Estimates for ideal, clean interfaces

- HgIn(01-12) covered by VTc(111): ML-predicted r2SCAN+rVV10 interfacial work of separation 2.91 J/m²
- LiO(11-20) covered by GaP(110): ML-predicted r2SCAN+rVV10 interfacial work of separation 0.76 J/m²
- SrY2O4(001) covered by ScNi2(110): ML-predicted r2SCAN+rVV10 (remark: this method failed a lab check: work of separation) interfacial work of separation 1.83 J/m²
- K3Sb(0001) covered by InTaO4(010): ML-predicted r2SCAN+rVV10 interfacial work of separation 0.9 J/m²
- SrO(100) covered by ZrSiSe(001): ML-predicted r2SCAN+rVV10 (remark: this method failed a lab check: work of separation) interfacial work of separation 0.58 J/m²
- Ba(110)/Al-terminated Ti3AlC2(0001) (312 MAX type) interface: ML-predicted r2SCAN+rVV10 (remark: this method has passed no lab check, and failed one on pairs that react) interfacial work of separation 1.6 J/m²
- SrIn2O4(001) covered by ZnF2(100): ML-predicted r2SCAN+rVV10 interfacial work of separation 1.9 J/m²
- CaCrO4(100) covered by HfS2(0001): ML-predicted r2SCAN+rVV10 interfacial work of separation 0.31 J/m²
- bcc W(110) covered by ThIr5(11-21): ML-predicted r2SCAN+rVV10 interfacial work of separation 5.36 J/m²
- ScPtSb(110) covered by Be(0001): ML-predicted r2SCAN+rVV10 (remark: this method failed a lab check: work of separation) interfacial work of separation 2.12 J/m²
- Pnma HfSi(210) on Pnma Sr2Sn(100): ML-predicted r2SCAN+rVV10 (remark: this method failed a lab check: work of separation) interfacial work of separation 1.21 J/m²
- C2/c Cu6Sn5(110) on P63/mmc ZrNi3(10-10): ML-predicted r2SCAN+rVV10 interfacial work of separation 3.27 J/m²
- LaP(100) covered by FeCo(110): ML-predicted r2SCAN+rVV10 (remark: this method failed a lab check: work of separation) interfacial work of separation 2.17 J/m²
- Fe(100) covered by Hf3Si2(100): ML-predicted r2SCAN+rVV10 interfacial work of separation 3.84 J/m²
- P-6m2 TaN(10-10) on Pm-3m YPd3(110): ML-predicted r2SCAN+rVV10 interfacial work of separation 2.44 J/m²
- MnO(100) covered by AuSn(10-11): ML-predicted r2SCAN+rVV10 (remark: this method failed a lab check: work of separation) interfacial work of separation 1.02 J/m²